Source of all values: a machine-learned model estimating the named method's output, not calculations or measurements. Some random noise has been added.

If you need the segregation energy (dopant energy at the best interface site minus that inside the semiconductor) for the Ni3Ge/SiGe(001) interface with substitutional P on the Si site (remark: an idealized interface), surrogate r2SCAN gives -1.3 eV.
Based on surrogate HSE06, the pair binding energy for a complex of Zr at a site normally held by Si and an extra C atom between lattice sites at nearest-neighbour separation in Si (remark: all defects neutral) is estimated at 2.3 eV.
The predicted bulk-to-interface transfer energy (dopant energy at the best interface site minus that in the semiconductor) for a single vanadium interstitial at the buried interface of Os-covered Ge(001) (remark: an idealized interface), using surrogate r2SCAN, is -3.7 eV.
Our surrogate HSE06 estimate of the neutral-state binding energy for the V_N defect and P on the Ga sublattice in adjacent positions in the wurtzite GaN lattice is 0.6 eV.
